CuEr3SiS7 (space group P6_3) by ML-DFT (r2SCAN) => (k_t²)_max 16.4 %
NbAgSiS$_4$ (space group P2$_1$/c, #14) by ML-r2SCAN+rVV10 => elastic modulus 52 GPa
OsRuCaSi$_2$ (space group I$\bar{4}$m2, #119) by ML-DFT (PBEsol) => total DOS at the Fermi energy 0.56 per eV per atom
SnTmF$_7$ (space group P2$_1$, #4) by ML-DFT (r2SCAN) => binding energy of the electron polaron 229 meV
FePtDy (space group F$\bar{4}$3m, #216) by ML-DFT (r2SCAN) => Pugh's ratio B/G 3.5
Mn$_3$IrCa$_2$Ge$_4$ (space group Cm, #8) by ML-DFT (r2SCAN) => total DOS at the Fermi energy 0.35 per eV per atom
YMg10Zn3AgTe15 (space group P-1) by ML-hybrid DFT (HSE06) => predicted lowest direct energy gap with spin–orbit effects 2.3 eV
Ga$_4$N$_3$As (space group I$\bar{4}$2m, #121) by ML-r2SCAN+rVV10 and r2SCAN => largest shear piezoelectric strain coefficient 3 pC/N
HfC$_6$N$_2$H$_4$Br$_2$ (space group P2$_1$, #4) by ML-r2SCAN+rVV10 and HSE06 => maximum longitudinal piezoelectric stress coefficient 0.1 C/m²
BGa$_3$Ni$_4$ (space group Im$\bar{3}$m, #229) by ML-DFT (r2SCAN) => E$_{coh}$ per atom 4.4 eV atom⁻¹
RhNbSb (space group F$\bar{4}$3m, #216) by ML-DFT (r2SCAN) => interband ε$_2$ at 1.5 eV 5.7
Au$_3$Al$_2$ (space group I4/mmm, #139) by ML-DFT (r2SCAN) => elastic modulus 84 GPa